SrBi₂Se₄ (space group Imma, orthorhombic) by ML-r2SCAN+rVV10 → mean electron effective mass 0.225 electron masses
Sr₃CaMg₂F₁₂ (space group I4̄, tetragonal) by ML-r2SCAN → mean electron effective mass 0.56 electron masses
CrTm2O6 (space group P-31m) by ML-HSE06 with spin-orbit coupling where it matters, over all directions → mean electron effective mass 1.67 electron masses
EuIrAgH₆ (space group I222, orthorhombic) by ML-r2SCAN → mean electron effective mass 0.66 electron masses
SrMg₆MnO₈ (space group P4/mmm, tetragonal) by ML-r2SCAN+U → mean electron effective mass 0.37 electron masses
Cs2CaCeS4 (space group P2/m) by ML-r2SCAN+rVV10 → mean electron effective mass 27.6 electron masses
Cs₈H₆Se₇S (space group P2₁, monoclinic) by ML-r2SCAN+rVV10 → mean electron effective mass 0.52 electron masses
La7Mn7CrIn7Cu2S25 (space group P-1) by ML-r2SCAN+rVV10 → mean electron effective mass 5.8 electron masses